Rough figures, taken from calculations and perturbed at random.

System: C on S's site next to Re on Mo's site in 2H-MoS2 (P63/mmc) (remark: the donor level of Re_Mo is probably too deep); functional: approximate DFT-HSE06; pairing energy (neutral pair from neutral constituents, positive means attraction): 1.2 eV.
Going by approximate DFT-HSE06, the pairing energy (neutral pair from neutral constituents, positive means attraction) for the Cl_S–P_S center in 2H-moly disulfide should be 1.19 eV.
For reference, the approximate DFT-HSE06 pairing energy (neutral pair from neutral constituents, positive means attraction) for the Ga_Si–Ga_Si center in zinc-blende SiGe (F-43m, compositionally ordered alloy) is -0.46 eV.
The approximate DFT-HSE06 functional places the pairing energy (neutral pair from neutral constituents, positive means attraction) for vanadium (V, which isn't a vacancy) on Si's site next to a vacancy of Si in 4H-SiC (P63mc) (remark: vanadium_Si–v_Si(0) can rearrange into a lower defect; vanadium_Si–v_Si can rearrange into a lower defect; v_Si can rearrange into a lower defect) at about 0.76 eV.
Based on approximate DFT-HSE06, the pairing energy (neutral pair from neutral constituents, positive means attraction) for a vacancy of Hf next to a vacancy of O in HfSiO4 (I41/amd) is estimated at about 5.8 eV.
Density functional theory with approximate DFT-HSE06 puts the pairing energy (neutral pair from neutral constituents, positive means attraction) for the Te_Si–N_i center in c-elemental silicon at 1.5 eV.
In the approximate DFT-HSE06 description of the W_In–F_i center in indium gallium zinc oxide (P2/m, compositionally ordered alloy) (remark: F_i can rearrange into a lower defect), the pairing energy (neutral pair from neutral constituents, positive means attraction) is about 3.2 eV.
The short answer is that the approximate DFT-HSE06 pairing energy (neutral pair from neutral constituents, positive means attraction) for B on C's site next to N on C's site in C (Fd-3m) is 5.31 eV.
With the approximate DFT-HSE06 functional, the pairing energy (neutral pair from neutral constituents, positive means attraction) for the Be_Si–Mg_Si center in 4H-carborundum works out to 0.72 eV.
Within approximate DFT-HSE06, the pairing energy (neutral pair from neutral constituents, positive means attraction) for the C_B–C_N center in h-boron nitride (P63/mmc) comes to 4.02 eV.
Result for In on Si's site next to interstitial H in diamond cubic Si (Fd-3m), approximate DFT-HSE06 level, pairing energy (neutral pair from neutral constituents, positive means attraction): 2.00 eV.
Using approximate DFT-HSE06, we find that the pairing energy (neutral pair from neutral constituents, positive means attraction) for a vacancy of W next to a vacancy of W in 2H-WSe2 (P63/mmc) is 2.6 eV.
[approximate DFT-HSE06] The pairing energy (neutral pair from neutral constituents, positive means attraction) for the Al_Si–Al_Si center in diamond cubic elemental silicon is about 1.21 eV.
In approximate DFT-HSE06, the pairing energy (neutral pair from neutral constituents, positive means attraction) associated with the C_N–Si_B center in zinc-blende boron nitride is 5.70 eV.
The approximate DFT-HSE06 functional places the pairing energy (neutral pair from neutral constituents, positive means attraction) for the Ga_Cd–H_i center in zinc-blende cadmium(II) telluride (F-43m) at about 1.18 eV.
The approximate DFT-HSE06 functional places the pairing energy (neutral pair from neutral constituents, positive means attraction) for the C_O–Zr_Ga center in monoclinic gallium sesquioxide at about -0.33 eV.
Here the pairing energy (neutral pair from neutral constituents, positive means attraction) for the Pt_Si–Se_Si center in diamond cubic elemental silicon is given by approximate DFT-HSE06 as about 1.47 eV.
